compound  space group  method  direct absorption edge (α = 10 μm⁻¹) [eV]
C10H15SrNO9P2  P-1  ML-r2SCAN+rVV10 shifted to the HSE06 gap  4.9
BaLi3La3ThAs6  R-3m  ML-r2SCAN+rVV10 shifted to the HSE06 gap  1.7
Ca7Nb3Ga3MoO22  P-1  ML-r2SCAN shifted to the HSE06 gap  4.4
Cs2TlSbBr6  P21/c  ML-r2SCAN+rVV10 shifted to the HSE06 gap  2.7
cesium gold bismuth antimonide Cs4Au2BiSb  Amm2  ML-r2SCAN shifted to the HSE06 gap + SOC  1.9
zinc manganese selenide Zn4MnSe5  P-4m2  ML-r2SCAN+rVV10 shifted to the HSE06 gap  3.6
silver aluminum platinum fluoride AgAlPtF6  P312  ML-r2SCAN+U shifted to the HSE06 gap  4.5
Cs4US5  I4  ML-r2SCAN+rVV10 shifted to the HSE06 gap  2.7